In6SiSn2Te3 [P1] | ML-r2SCAN+rVV10 | mean electron mass 0.076 m_e
In₃Ga₄Te₂S₇ [C2/m, No. 12] | ML-r2SCAN+rVV10 | mean electron mass 0.55 m_e